Crystal  Space group  Theory  ρ(300 K) [μΩ-cm]
rhombohedral Mg2PPb4  R-3m  ML-PBEsol + spin-orbit coupling  44.6
VRh8Ga2  C2/m  ML-r2SCAN  51
hexagonal lithium copper antimonide (LiCuSb)  P63mc  ML-r2SCAN  18.1
tetragonal scandium silicide (Sc3Si2)  P4/mbm  ML-PBEsol  57
tetragonal lithium iridium selenide (LiIr2Se2)  P-4m2  ML-r2SCAN  45.4
NiAu7  Fm-3m  ML-PBEsol + spin-orbit coupling  8.1
cubic CaY2GaNi8 intermetallic  F-43m  ML-r2SCAN  33.6
cubic hafnium antimonide (HfSb)  P213  ML-PBEsol + spin-orbit coupling  20.5
Ca3Rh4Ge4  I-43m  ML-r2SCAN  113
orthorhombic NaEuCo12 intermetallic  Immm  ML-r2SCAN  16.7
orthorhombic barium aluminum germanide (BaAlGe)  Cmcm  ML-r2SCAN  62
monoclinic Ta4B3W4CN4  Cm  ML-r2SCAN  29.3